Machine-learning estimates, not calculations

* YB<sub>2</sub> (11-20) [P6/mmm]/ScAlN<sub>2</sub> (110) [Pmc2<sub>1</sub>] [wurtzite (10-10)]: ML-estimated r2SCAN+rVV10 (remark: this method failed a lab check: work of separation) work of separation 2 J/m²
* Sr<sub>2</sub>Ta<sub>2</sub>O<sub>7</sub> (010) [Cmcm]/MgSiAs<sub>2</sub> (001) [I-42d]: ML-estimated r2SCAN+rVV10 work of separation 0.62 J/m²